Compound & Space group & Functional & Frohlich coupling strength for holes \\
\hline
orthorhombic PbY2PtO5 & Cmcm, #63 & ML-DFT (r2SCAN) & 3.15 \\
rhombohedral Sr3GeO & R-3m, #166 & ML-DFT (r2SCAN) & 0.72 \\
orthorhombic Lu3Hf2CuP2O14 & Cmce, #64 & ML-DFT (r2SCAN) & 8.9 \\
rhombohedral ordered Ba0.625Ca0.375Te & R-3m, #166 & ML-r2SCAN+rVV10 and r2SCAN & 1.69 \\
orthorhombic Hg2Ta2O7 & Imma, #74 & ML-DFT (r2SCAN) & 4.0 \\
trigonal SrAlGeH & P3m1, #156 & ML-DFT (r2SCAN) & 0.47 \\
B6P & Cmce & ML-r2SCAN+rVV10 and r2SCAN & 0.069 \\
CaSb2F12 & P-1 & ML-r2SCAN+rVV10 and r2SCAN & 23.3 \\
tetragonal NdGaN2 & I-42d, #122 & ML-DFT (r2SCAN) & 1.28 \\
monoclinic ZrOSCl6 & P21/c, #14 & ML-DFT (r2SCAN) & 8.3 \\
monoclinic H21C19N3Cl2O4 & Cc, #9 & ML-r2SCAN+rVV10 and r2SCAN & 6.4 \\
cubic ordered In0.75Al0.25P & P-43m, #215 & ML-DFT (r2SCAN) & 0.38 \\
KYCl4 & Pnna & ML-r2SCAN+rVV10 and r2SCAN & 9.4 \\
monoclinic Ge2O3S & Cm, #8 & ML-r2SCAN+rVV10 and r2SCAN & 3.7 \\
orthorhombic C7H7N3O3 & Pmn21, #31 & ML-r2SCAN+rVV10 and r2SCAN & 4.0 \\
NdMoBO6 & P21/c & ML-DFT (r2SCAN) & 6.2 \\
tetragonal Tb2YCu3Hg3Se9 & P-4, #81 & ML-DFT (r2SCAN) & 1.38 \\
monoclinic Rb5Tm3VAgS10 & Pm, #6 & ML-r2SCAN+rVV10 and r2SCAN & 2.96 \\
YON & P321 & ML-DFT (r2SCAN) & 3.7 \\
Ba3Mg3B7HO17 & P21/c & ML-DFT (r2SCAN) & 11.8 \\
triclinic Ba2Ga8Bi5Sb7O39 & P1, #1 & ML-DFT (r2SCAN) & 7.8 \\
Ag2SiF6 & P21/c & ML-DFT (r2SCAN) & 18.4 \\
orthorhombic K2MgSiSe2S2 & Fmm2, #42 & ML-DFT (r2SCAN) & 3.5 \\
orthorhombic antimony dioxide (SbO2) & Pmc21, #26 & ML-DFT (r2SCAN) & 4.4 \\
monoclinic SrCa5Te6 & C2/m, #12 & ML-r2SCAN+rVV10 and r2SCAN & 1.29 \\
triclinic K4WO5 & P-1, #2 & ML-DFT (r2SCAN) & 17.6 \\
LiInSeS & Cc & ML-r2SCAN+rVV10 and r2SCAN & 1.31 \\
tetragonal BaSn2As2 & P42mc, #105 & ML-r2SCAN+rVV10 and r2SCAN & 0.45 \\
Ba3RaGe2S8 & P321 & ML-DFT (r2SCAN) & 4.1 \\
ScSi3N5 & P212121 & ML-DFT (r2SCAN) & 3.5 \\
Cd2ScNbO6 & R3 & ML-DFT (r2SCAN) & 3.7 \\
orthorhombic LiAgHgGeS4 & Immm, #71 & ML-DFT (r2SCAN) & 1.73 \\